formula; space group; system; theory; remark; result
monoclinic BS2; #14; fluorine-for-sulfur substitution; ML-DD-RSH-CAM; further charges may be stable; (-/0) thermodynamic transition level above the valence band edge 2.26 eV
crystalline Ta3TlC4 on amorphous Al2O3; -; -; ML-DFT-r2SCAN; "a learned potential made the glass; this method failed a lab check"; effective work function (EWF) 4.07 eV
(221) orthorhombic MgZr3Al surface; #63; -; ML-DFT-PBEsol; -; workfunction 3.95 eV
Ba3Zr/a-Al2O3, with 4.5 interfacial O atoms per nm²; -; -; ML-DFT-r2SCAN; a learned potential made the glass; unrelaxed interfacial separation energy per unit area 2.48 J m⁻²
monoclinic Rb3PS3; #14; -; ML-r2SCAN and r2SCAN+rVV10; -; static dielectric constant ε0 7.1
(101) tetragonal AgCd2GaTe4 surface; #121; -; ML-r2SCAN+rVV10; -; ionization energy 5.35 eV
CaTi3Sb4F28; P21/m; F vacancy, in the growth that favours it most; ML-r2SCAN with HSE06 band edges; further charges may be stable; formation energy ΔEf with the Fermi level at the center of the bandgap 0.31 eV
glassy HfO2-Al2O3-ZrO2-SrO (molar ratio 59.3:16.3:19.8:4.7); -; -; ML-r2SCAN+rVV10; a learned potential made the glass; formation energy E_f -3.58 eV/atom
cubic FeCo (110)/cubic ZnSe (100) interface; -; -; ML-r2SCAN+rVV10 with HSE06 band edges; this method failed a lab check; Ec − EF at the interface 1.46 eV
tetragonal BaAg2(CO3)2; #81; -; ML-DFT-r2SCAN; without LO-TO splitting; highest-frequency Γ mode without LO–TO splitting 1456 1/cm
glassy Al0.64Si0.36O1.51N0.11; -; -; an ML model of a learned potential; -; mass density ρm 2.70 g/cm³
trigonal CdZn2Te3; #147; -; ML-DFT-HSE06; -; estimated bandgap energy 1.96 eV
monoclinic InMoO4; #14; -; ML-DFT-r2SCAN; without LO-TO splitting; highest-frequency Γ mode without LO–TO splitting 811 1/cm
InSe (0001) (P6_3/mmc) covered by hexagonal Ti2AlC (0001); -; -; ML-r2SCAN+rVV10; this method failed a lab check; work of separation 2.53 J m⁻²
C7H5FePO5; P21/c; -; ML-DFT-HSE06; -; estimated bandgap energy 3.61 eV
monoclinic C20H12MnN2O4; #15; nitrogen vacancy migration, ion charge: 1, path: the easiest; ML-HSE06 on a learned potential's paths; -; migration barrier 1.31 eV